Surrogate-model predictions

Sc$_{\mathrm{i}}$ migration in GaN in #186 (wurtzite, singly positive) was studied in estimated r²SCAN, where its migration barrier equals 1.65 eV.